Surrogate-model predictions

Crystal & Theory & Remark & Ideal work of separation [J/m^2] \\
\hline
orthorhombic MgTe2O5 (010) on top of InSe (0001) (P6_3/mmc) & surrogate r2SCAN+rVV10 & - & 0.24 \\
tetragonal FePd (101) on top of tetragonal NbBO4 (110) & surrogate r2SCAN+rVV10 & this method failed a lab check: work of separation & 1.73 \\
P-6m2 MoP(10-10) on Fm-3m Rh(100) & surrogate r2SCAN+rVV10 & - & 4.77 \\
rhombohedral KErS2 (0001) on top of tetragonal BaTiO3 (100) & surrogate r2SCAN+rVV10 & - & 0.59 \\
tetragonal Gd2BiO2 (001) on top of hexagonal AuSn (0001) & surrogate r2SCAN+rVV10 & - & 2.6 \\
Be (0001)/Ta2O5 (110) & surrogate r2SCAN+rVV10 & this method failed a lab check: a work of adhesion's change between two substrates & 1.07 \\
cubic TaIr3 (100) on top of monoclinic NbAs2 (10-1) & surrogate r2SCAN+rVV10 & - & 3.22 \\
hexagonal Cr2AlC (0001) on top of hexagonal CuS (0001) & surrogate r2SCAN+rVV10 & - & 4.46 \\
P-421c Pd4Se(001) on F-43m BN(100) & surrogate r2SCAN+rVV10 & this method failed a lab check: work of separation & 3.8 \\
orthorhombic Nb5B6 (010) on top of orthorhombic KAuO2 (011) & surrogate r2SCAN+rVV10 & this method failed a lab check: work of separation & 4.55 \\
cubic NbO (100) on top of cubic BaZrO3 (100) & surrogate r2SCAN+rVV10 & this method failed a lab check: work of separation & 3.46 \\
cubic Nb3Sn (100) on top of cubic SrTiO3 (100) & surrogate r2SCAN+rVV10 & this method failed a lab check: work of separation & 2.68 \\
hexagonal ThNi2 (10-10) on top of tetragonal CdZnTe2 (100) [zincblende (110)] & surrogate r2SCAN+rVV10 & this method failed a lab check: work of separation & 1.78 \\
P63/mmc Hf(10-11) on I-42d AgAlTe2(103) & surrogate r2SCAN+rVV10 & this method failed a lab check: work of separation & 2.33 \\
rhombohedral KBrO3 (11-20) on top of cubic LiF (100) & surrogate r2SCAN+rVV10 & - & 0.29 \\
cubic HfRu (100) on top of cubic KMgF3 (100) & surrogate r2SCAN+rVV10 & this method failed a lab check: work of separation & 0.92 \\
P63/mmc Ta2AlC(0001) on Fd-3m LaPt2(111) & surrogate r2SCAN+rVV10 & - & 3.75 \\
Pm-3m KMgF3(100) on F-43m YNiSb(100) & surrogate r2SCAN+rVV10 & - & 0.65 \\
cubic ThRh3 (100) on top of rhombohedral AlF3 (10-14) & surrogate r2SCAN+rVV10 & this method failed a lab check: work of separation & 0.85 \\
I4/mmm TiH2(112) on Immm Ti3B4(001) & surrogate r2SCAN+rVV10 & - & 3.46 \\
trigonal TiTe2 (0001) on top of hexagonal HfB2 (0001) & surrogate r2SCAN+rVV10 & - & 2.22 \\
hexagonal WC (10-11) on top of cubic K (110) & surrogate r2SCAN+rVV10 & - & 0.95 \\
tetragonal MnF2 (110) on top of orthorhombic Ag2GeS3 (110) & surrogate r2SCAN+rVV10 & - & 0.5 \\
V (110)/Mg-ended KMgF3 (001) & surrogate r2SCAN+rVV10 & this method failed a lab check: a work of adhesion's change between two substrates & 0.62 \\